Surrogate-model predictions

diamond-cubic Ge (Fd-3m), Ag on Ge's site next to Pd on Ge's site; estimated HSE (remark: shallow levels aren't counted); (+1/0) thermodynamic transition level above the valence band edge 0.02 eV
Si, substitutional Sn neighboring substitutional vanadium; ML-estimated HSE (remark: shallow levels aren't counted); (+1/0) thermodynamic transition level above the valence band edge 0.68 eV
hexagonal La2O3 (P-3m1), As–Zr defect pair (As_La–Zr_La); ML-HSE (remark: shallow levels aren't counted); (-3/-5) thermodynamic transition level above the valence band edge 5 eV
h-BN, Li–Sc defect pair (Li_B–Sc_B); ML-estimated HSE (remark: shallow levels aren't counted); (+2/+1) thermodynamic transition level above the valence band edge 0.17 eV